Surrogate-model predictions

Crystal  Theory  Remark  Result
CsCl-type PrCd(110) deposited on zircon-type HfSiO4(101)  estimated r2SCAN+rVV10  this method failed a lab check: work of separation  interface separation energy 1.68 J/m²
tetragonal Ti5Te4(100) deposited on TaN(10-11) [P-6m2]  estimated r2SCAN+rVV10  -  interface separation energy 1.66 J/m²
ZrSi2-type HfGe2(010) deposited on orthorhombic Ag2O3(010)  estimated r2SCAN+rVV10  this method failed a lab check: work of separation  interface separation energy 9.25 J/m²
rhombohedral Bi2Te2Se(0001) deposited on MoSi2-type OsAl2(001)  estimated r2SCAN+rVV10  -  interface separation energy 0.81 J/m²
P6222 NbSi2(10-10) on Fddd RuGa2(111)  estimated r2SCAN+rVV10  this method failed a lab check: work of separation  interface separation energy 3 J/m²
tetragonal ZrSiS(001) deposited on cubic MgTe2(100)  estimated r2SCAN+rVV10  this method failed a lab check: work of separation  interface separation energy 0.33 J/m²
interface between Au(111) and LiF(001)  estimated r2SCAN+rVV10  this method failed a lab check: a work of adhesion's change between two substrates  work of interfacial separation per unit area 0.41 J/m²
tetragonal ZrSiSe(001) deposited on rock-salt TbN(100)  estimated r2SCAN+rVV10  this method failed a lab check: work of separation  interface separation energy 0.76 J/m²
bcc K(100) deposited on cubic FeS2(100)  estimated r2SCAN+rVV10  this method failed a lab check: work of separation  interface separation energy 0.96 J/m²
fluorite-type PtIn2(111) deposited on rhombohedral Ni3S2(21-31)  estimated r2SCAN+rVV10  -  interface separation energy 1.06 J/m²
cubic LaSe(100) deposited on hexagonal Pt2B(10-10)  estimated r2SCAN+rVV10  -  interface separation energy 2.55 J/m²
P42/mnm IrO2(110) on Fm-3m KCl(110)  estimated r2SCAN+rVV10  this method failed a lab check: work of separation  interface separation energy 0.86 J/m²